Surrogate-model predictions

Task: estimate the surrogate r2SCAN+rVV10 result for K(111) [Im-3m] covered by ZrIr3(100) [Pm-3m].
Answer: work of separation W_sep 1.6 J m-2

Task: estimate the surrogate r2SCAN+rVV10 result for Mo3Ga(110) [Pm-3n] covered by Sr2Nb5O9(001) [P4/mmm].
Answer: work of separation W_sep 2.6 J m-2

Q: What does surrogate r2SCAN+rVV10 give for Ge4As2Te7(0001) [R-3m] covered by C(111) [Fd-3m]?
A: The work of separation W_sep is 0.8 J m-2.

Q: What does surrogate r2SCAN+rVV10 give for YSi2(10-10) [P6/mmm] covered by CrO2(100) [P42/mnm]?
A: The work of separation W_sep is 1.9 J m-2.

Task: estimate the surrogate r2SCAN+rVV10 result for Hf5Al3N(10-10) [P63/mcm] covered by Sn(100) [I41/amd].
Answer: work of separation W_sep 2.2 J m-2

Task: estimate the surrogate r2SCAN+rVV10 result for ScPd3(111) [Pm-3m] covered by Co2MnAl(100) [Fm-3m].
Answer: work of separation W_sep 3.8 J m-2

Task: estimate the surrogate r2SCAN+rVV10 result for Fm-3m ThP(100) on Pm-3m ThRh3(111).
Answer: work of separation W_sep 2.9 J m-2

Q: What does surrogate r2SCAN+rVV10 give for Be(0001) [P63/mmc] covered by TaSe3(001) [P21/m]?
A: The work of separation W_sep is 0.5 J m-2.

Q: What does surrogate r2SCAN+rVV10 give for CaSO4(010) [Cmcm] covered by Ba2ZnBi2(010) [Ibam]?
A: The work of separation W_sep is 0.6 J m-2.

Task: estimate the surrogate r2SCAN+rVV10 result for Zr(0001) on SrMoO3(110) (cubic perovskite structure) (remark: this method has passed no lab check, and failed one on pairs that react).
Answer: work of separation W_sep 3.3 J m-2

Task: estimate the surrogate r2SCAN+rVV10 result for Fm-3m NiSi2(110) on P63/mmc BN(0001) (remark: this method failed a lab check: work of separation).
Answer: work of separation W_sep 0.4 J m-2

Task: estimate the surrogate r2SCAN+rVV10 result for BaGeF6(10-10) [R-3m] covered by Pt(111) [Fm-3m] (remark: this method failed a lab check: work of separation).
Answer: work of separation W_sep 0.3 J m-2